Within ML-r2SCAN+rVV10, Fm-3m NaF(100) on Fm-3m BaO(100) (remark: this method failed a lab check) is found to have a work of separation of 0.4 J/m2.
Within ML-r2SCAN+rVV10, zircon-type CaCrO4(110) deposited on fcc Cu(111), fit 2 (remark: this method failed a lab check) is found to have a work of separation of 1.1 J/m2.
Fm-3m ZrN(100) on F-43m AlAs(110) was studied in ML-r2SCAN+rVV10 (remark: this method failed a lab check), where its work of separation equals 1.2 J/m2.
Within ML-r2SCAN+rVV10, I4/mmm Ba2ZrO4(001) on I4/mcm RbN3(101) (remark: this method failed a lab check) is found to have a work of separation of 0.4 J/m2.
cubic Si(100) deposited on monoclinic PaOBr3(10-1) was studied in ML-r2SCAN+rVV10 (remark: this method failed a lab check), where its work of separation equals 0.6 J/m2.
Fd-3m LiZn(100) on R-3m CuAlO2(01-12) was studied in ML-r2SCAN+rVV10 (remark: this method failed a lab check), where its work of separation equals 1.0 J/m2.
P63mc AlN(10-10) on Pnma SrIn2O4(001) was studied in ML-r2SCAN+rVV10 (remark: this method failed a lab check), where its work of separation equals 2.2 J/m2.
Fm-3m ThP(100) on P41212 Ti5Si4(001) was studied in ML-r2SCAN+rVV10 (remark: this method failed a lab check), where its work of separation equals 2.3 J/m2.
cubic Sc3InN(110) deposited on hexagonal SrPd5(10-10) was studied in ML-r2SCAN+rVV10 (remark: this method failed a lab check), where its work of separation equals 4.2 J/m2.
Fm-3m PtSn2(111) on I-42d CuGaSe2(110) was studied in ML-r2SCAN+rVV10 (remark: this method failed a lab check), where its work of separation equals 0.7 J/m2.
Within ML-r2SCAN+rVV10, tetragonal TiAl3(001) deposited on tetragonal W2B(001) (remark: this method failed a lab check) is found to have a work of separation of 5.4 J/m2.
Within ML-r2SCAN+rVV10, Fd-3m Si(100) on Cmc21 SrBi2Ta2O9(110) (remark: this method failed a lab check) is found to have a work of separation of 1.8 J/m2.
Within ML-r2SCAN+rVV10, orthorhombic Ca2Ge(001) deposited on rhombohedral B6As(01-12) (remark: this method failed a lab check) is found to have a work of separation of 2.1 J/m2.
monoclinic HgCdO2(100) deposited on hexagonal MoTe2(0001), fit 2 was studied in ML-r2SCAN+rVV10 (remark: this method failed a lab check), where its work of separation equals 0.4 J/m2.
hexagonal La(0001) deposited on cubic InP(111)A, fit 3 was studied in ML-r2SCAN+rVV10 (remark: this method failed a lab check), where its work of separation equals 2.5 J/m2.
Within ML-r2SCAN+rVV10, AlB2-type YSi2(10-11) deposited on AuAs(10-10) (P63/mmc) (remark: this method failed a lab check) is found to have a work of separation of 1.3 J/m2.
hexagonal Na3Sb(10-10) deposited on orthorhombic Si2N2O(110) was studied in ML-r2SCAN+rVV10 (remark: this method failed a lab check), where its work of separation equals 1.4 J/m2.
cubic NbN(100) deposited on scheelite-type HfGeO4(112), fit 2 was studied in ML-r2SCAN+rVV10 (remark: this method failed a lab check), where its work of separation equals 2.2 J/m2.
tetragonal CrO2(110) deposited on hexagonal Sc2O2S(0001) was studied in ML-r2SCAN+rVV10 (remark: this method failed a lab check), where its work of separation equals 1.3 J/m2.
monoclinic NbTe2(10-1) deposited on tetragonal Si3Ge(110) [diamond structure (100)] was studied in ML-r2SCAN+rVV10 (remark: this method failed a lab check), where its work of separation equals 0.9 J/m2.
monoclinic SrBi2O4(100) deposited on hexagonal LaSeF(10-10) was studied in ML-r2SCAN+rVV10 (remark: this method failed a lab check), where its work of separation equals 0.4 J/m2.
orthorhombic TiSi(001) deposited on pyrochlore Gd2Sn2O7(110) was studied in ML-r2SCAN+rVV10 (remark: this method failed a lab check), where its work of separation equals 1.6 J/m2.
cubic NiAl(110) deposited on tetragonal PbTiO3(100) was studied in ML-r2SCAN+rVV10 (remark: this method failed a lab check), where its work of separation equals 1.3 J/m2.
Within ML-r2SCAN+rVV10, rutile RuO2(100) deposited on hexagonal AlN(10-10) (remark: this method failed a lab check) is found to have a work of separation of 2.3 J/m2.
Within ML-r2SCAN+rVV10, TiSi2(111) (Fddd) deposited on hexagonal WSe2(0001) (remark: this method failed a lab check) is found to have a work of separation of 0.3 J/m2.
Fm-3m TiC(100) on Cc Cu2SiS3(010), fit 2 was studied in ML-r2SCAN+rVV10 (remark: this method failed a lab check), where its work of separation equals 1.1 J/m2.
Within ML-r2SCAN+rVV10, I41/a SrWO4(001) on Pnnm RuSb2(110) (remark: this method failed a lab check) is found to have a work of separation of 0.4 J/m2.
Within ML-r2SCAN+rVV10, P-3m1 CaMg2N2(10-11) on I-42d ZnCN2(110) (remark: this method failed a lab check) is found to have a work of separation of 1.0 J/m2.
Within ML-r2SCAN+rVV10, R-3m MgCN2(01-12) on F-43m InP(110) (remark: this method failed a lab check) is found to have a work of separation of 0.4 J/m2.
cuprite Cu2O(111) deposited on cubic ZrRh3(111) was studied in ML-r2SCAN+rVV10 (remark: this method failed a lab check), where its work of separation equals 3.2 J/m2.
hexagonal Sm(0001) deposited on chalcopyrite AgGaTe2(101) was studied in ML-r2SCAN+rVV10 (remark: this method failed a lab check), where its work of separation equals 2.1 J/m2.
P6/mmm SrAg5(0001) on Cmcm La3TaO7(110) was studied in ML-r2SCAN+rVV10 (remark: this method failed a lab check), where its work of separation equals 1.0 J/m2.